AgCoS2 [P21/m] by ML-DFT-r2SCAN (remark: without LO-TO splitting) => ω_max(Γ) 422 cm⁻¹